CePu2O6 (No. 164)
functional: ML-r²SCAN
effective mass of a hole (m*_h): 4 mₑ

HgGaPaCl6 (No. 163)
functional: ML-r²SCAN+rVV10
effective mass of a hole (m*_h): 2.3 mₑ

Ga4SiO8 (No. 12)
functional: ML-r²SCAN
effective mass of a hole (m*_h): 5 mₑ

K3Zn6FeGe2N8 (No. 57)
functional: ML-r²SCAN
effective mass of a hole (m*_h): 3 mₑ

Fe2ScTiO6 (No. 146)
functional: ML-r²SCAN+U
effective mass of a hole (m*_h): 19 mₑ

C15H17FSb2O2 (No. 2)
functional: ML-r²SCAN+rVV10
effective mass of a hole (m*_h): 7 mₑ

Ni4Sn4O17(O2) (No. 1)
functional: ML-r²SCAN+U
effective mass of a hole (m*_h): 10 mₑ

Cs2Cu(TeO4)2 (No. 11)
functional: ML-r²SCAN
effective mass of a hole (m*_h): 16 mₑ

Rb2Mn3I8 (C2/m)
functional: ML-r²SCAN+U
effective mass of a hole (m*_h): 4 mₑ

NaCeS2 (No. 166)
functional: ML-r²SCAN
effective mass of a hole (m*_h): 39 mₑ

yttrium monosilicate (No. 62)
functional: ML-r²SCAN
effective mass of a hole (m*_h): 2.8 mₑ

Li4Ca4Be2CdF18 (Immm)
functional: ML-r²SCAN
effective mass of a hole (m*_h): 13 mₑ

Cs2KP (No. 194)
functional: ML-r²SCAN+rVV10
effective mass of a hole (m*_h): 2.4 mₑ

LiZnGaSi3AsSe (No. 2)
functional: ML-r²SCAN
effective mass of a hole (m*_h): 0.5 mₑ

Fr2HfWS6 (No. 225)
functional: ML-r²SCAN
effective mass of a hole (m*_h): 0.9 mₑ

Zn3Cr2H14C10O9 (I4/mmm)
functional: ML-r²SCAN+rVV10
effective mass of a hole (m*_h): 15 mₑ